Estimated by a model fitted to DFT

| compound | functional | remark | work of separation W_sep [J m-2] |
|---|---|---|---|
| AgScSe₂(101̄0) (P3̄m1)/Bi₂Te₂Se(0001) (R3̄m) junction | ML-r2SCAN+rVV10 | - | 0.28 |
| Cu₃Ge(001) (Pmmn)/AgGaSe₂(110) (I4̄2d) junction | ML-r2SCAN+rVV10 | this method failed a lab check: work of separation | 1.11 |
| In(101) on KCl(110) (rock salt structure) | ML-r2SCAN+rVV10 | this method failed a lab check: a work of adhesion's change between two substrates | 0.34 |
| Fm-3m PtSn2(111) on Fd-3m C(111) | ML-r2SCAN+rVV10 | this method failed a lab check: work of separation | 2.6 |
| NbC(100) (Fm3̄m)/RbSmS₂(112̄0) (R3̄m) junction | ML-r2SCAN+rVV10 | this method failed a lab check: work of separation | 0.78 |
| Ag(111) (Fm3̄m)/NiB(111) (Cmcm) junction | ML-r2SCAN+rVV10 | - | 2.34 |
| P63/mcm Ta5N6(0001) on P-3m1 SrMg2As2(0001) | ML-r2SCAN+rVV10 | this method failed a lab check: work of separation | 2.22 |
| P6322 Ni3N(0001) on P6222 NbSi2(0001) | ML-r2SCAN+rVV10 | - | 4.84 |
| Pm-3m ScRh3(111) on R-3m RbTbSe2(10-14) | ML-r2SCAN+rVV10 | this method failed a lab check: work of separation | 1.42 |
| P6/mmm LaCu2(10-10) on P21/m ZrTe3(001) | ML-r2SCAN+rVV10 | - | 1.77 |
| YZn(100) (Pm3̄m)/NiSi₂(110) (Fm3̄m) junction | ML-r2SCAN+rVV10 | - | 2.99 |
| NbN(100) (Fm3̄m)/MoB₂(101̄4) (R3̄m) junction | ML-r2SCAN+rVV10 | - | 2.8 |
| ZrSi₂(001) (Cmcm)/LaCuO₃(101̄4) (R3̄c) junction | ML-r2SCAN+rVV10 | - | 3.39 |
| YMg(110) (Pm3̄m)/BaCO₃(001) (Pnma) junction | ML-r2SCAN+rVV10 | this method failed a lab check: work of separation | 1 |
| P4/mbm Ta3B2(111) on R-3m B6O(10-11) | ML-r2SCAN+rVV10 | this method failed a lab check: work of separation | 4.04 |
| Mo(110) (Im3̄m)/Cr(110) (Im3̄m) junction | ML-r2SCAN+rVV10 | - | 4.66 |
| CuSe₂(010) (Pnnm)/WSi₂(001) (I4/mmm) junction | ML-r2SCAN+rVV10 | - | 1.36 |
| KO(110) (Cmce)/NaRhO₂(101̄4) (R3̄m) junction | ML-r2SCAN+rVV10 | - | 0.91 |
| RbLaS₂(101̄4) (R3̄m)/AlInN₂(100) (Pmc2₁) [wurtzite (11-20)] junction | ML-r2SCAN+rVV10 | - | 0.81 |
| ScAl₃(110) (Pm3̄m)/CrN(100) (Fm3̄m) junction | ML-r2SCAN+rVV10 | this method failed a lab check: work of separation | 2.12 |
| CsAgO(100) (I4/m)/CaSnF₆(011̄2) (R3̄) junction | ML-r2SCAN+rVV10 | - | 0.76 |
| CuSe₂(001) (Pnnm)/MgSiN₂(100) (Pna2₁) junction | ML-r2SCAN+rVV10 | this method failed a lab check: work of separation | 1.61 |
| Pm-3m TiTc(111) on P4/nmm WO3(001) | ML-r2SCAN+rVV10 | this method failed a lab check: work of separation | 3.03 |
| Ag(100) (Fm3̄m)/TaNi₂(110) (I4/mmm) junction | ML-r2SCAN+rVV10 | - | 2.88 |
| Pt₃Si(101̄) (C2/m)/HgF₂(110) (Fm3̄m) junction | ML-r2SCAN+rVV10 | this method failed a lab check: work of separation | 1.84 |
| P6/mmm TiB2(0001) on P-31c Ti6O(0001) | ML-r2SCAN+rVV10 | - | 8.87 |
| P4mm PbTiO3(100) on P213 ZrOS(100) | ML-r2SCAN+rVV10 | - | 2.26 |
| MoSi₂(101) (I4/mmm)/Si₃Ge(210) (P4̄m2) [diamond structure (310)] junction | ML-r2SCAN+rVV10 | this method failed a lab check: work of separation | 2.44 |
| V₃B₄(001) (Immm)/Ag(100) (Fm3̄m) junction | ML-r2SCAN+rVV10 | - | 3.63 |
| YIr₂(111) (Fd3̄m)/MnO₂(101) (P4₂/mnm) junction | ML-r2SCAN+rVV10 | this method failed a lab check: work of separation | 3.74 |
| ThN(100) (Fm3̄m)/Ru₂Si(001) (Pnma) junction | ML-r2SCAN+rVV10 | - | 2.86 |
| LiO(101̄0) (P6₃/mmc)/PbCl₂(001) (Pnma) junction | ML-r2SCAN+rVV10 | - | 0.37 |